Predictions of a model fitted to DFT for known or invented materials (not calculations):

| compound | symmetry | system | method | remark | transition level ε(0/+) measured from the VBM [eV] |
|---|---|---|---|---|---|
| ordered CdSe₀.₂₅S₀.₇₅ | R3m | fluorine dopant on a sulfur site | ML-r2SCAN+rVV10 with HSE06 band edges | further charges may be stable | 1.67 |
| calcium pyrovanadate (Ca₂V₂O₇) | C2/m | hydrogen interstitial | ML-DD-RSH-CAM | further charges may be stable | 3.39 |
| La4Si2S7Se3 | I41/amd | Br on Se's site | ML-HSE06 | further charges may be stable | 2.71 |
| Sc2Mo3O12 | Pbcn | F on O's site | ML-HSE06 | further charges may be stable | 4.09 |
| erbium gallium garnet (Er₃Ga₅O₁₂) | - | gallium on the erbium site | ML-DD-RSH-CAM | further charges may be stable; 4f levels left out | 1.71 |
| NaLiSb2Se4 | R-3m | Li on Sb's site | ML-HSE06 | further charges may be stable | 0.09 |
| Cu2CdSiTe3Se | Cm | F on Te's site | ML-DD-RSH-CAM | further charges may be stable | 1.48 |
| Al4CO4 | Cmc21 | S on O's site | ML-r2SCAN with HSE06 band edges | further charges may be stable | 0.96 |